# ML estimates for materials that may not exist (not first-principles results)

crystal & symmetry & theory & root-mean-square Fermi velocity [×10⁵ m/s] \\
\hline
La2 Pt9 Rh1 & Cmmm & ML-r2SCAN meta-GGA & 4.24 \\
Ir1 P2 Rh1 Y1 & C2/m & ML-r2SCAN meta-GGA & 3.95 \\
Ag1 Ta2 & Cmcm & ML-r2SCAN meta-GGA & 4.93 \\
Au1 Gd2 Ge1 Mg1 & P6$_3$/mmc & ML-r2SCAN meta-GGA & 3.72 \\
Ca1 In2 Mg2 & I4/mmm & ML-r2SCAN meta-GGA & 8.0 \\
ordered Hf$_{0.25}$Ti$_{1.75}$Te$_2$C & R$\bar{3}$m & ML-r²SCAN+rVV10 & 4.15 \\
S1 Sc6 Se2 Te3 & C2/m & ML-r2SCAN meta-GGA & 3.20 \\
S3 Se4 Ti1 Y8 & R$\bar{3}$m & ML-r2SCAN meta-GGA & 3.51 \\
Mo1 Pb6 S2 Sb2 Se3 & C2 & ML-r²SCAN+rVV10 & 2.96 \\
Al7 Hf9 Sc3 Zr1 & P4/mmm & ML-r2SCAN meta-GGA & 2.54 \\
Cd1 Mg2 Rh13 Sr2 Zr10 & P2$_1$ & ML-r2SCAN meta-GGA & 3.00 \\
Bi3 Cu1 Mg2 O9 & Pn$\bar{3}$m & ML-r²SCAN+U & 2.34 \\
Ir1 Mg2 O4 & P$\bar{6}$2m & ML-r2SCAN meta-GGA & 1.64 \\
Al1 Nb3 Ti4 & Pmmm & ML-r2SCAN meta-GGA & 2.66 \\
Ir6Ga2B & Fm-3m & ML-r2SCAN meta-GGA & 4.65 \\
Al1 Au1 Ga2 Sr1 & I$\bar{4}$m2 & ML-r2SCAN meta-GGA & 8.6 \\
Ca8Ga4P4Pd7 & C2221 & ML-r2SCAN meta-GGA & 3.98 \\
Cr1 Hf4 Ru3 Ta3 Zn1 & Pmmm & ML-r2SCAN meta-GGA & 3.91 \\
Pd5PtGa2 & Pbam & ML-r2SCAN meta-GGA & 3.51 \\
Ag2 Ca1 O3 & P$\bar{3}$m1 & ML-r²SCAN+U & 3.19 \\
Sc5MnO4 & P4/mmm & ML-r2SCAN meta-GGA & 3.82 \\
Fe1 Pt1 Ta2 & P4/mmm & ML-r2SCAN meta-GGA & 5.04 \\
Ni5 V4 W1 & P4/mmm & ML-r2SCAN meta-GGA & 3.60 \\
Ir1 Pt3 Si4 & Pm & ML-r2SCAN meta-GGA & 6.85 \\